ML estimates for possibly hypothetical materials (not simulated directly)

According to ML-HSE06 + SOC, In0.5625Al0.4375As0.25P0.75/AlSb0.5As0.5 on InP(001) (remark: this method failed a lab check) has a valence band offset (In0.5625Al0.4375As0.25P0.75 relative to AlAs0.5Sb0.5) of -0.43 eV.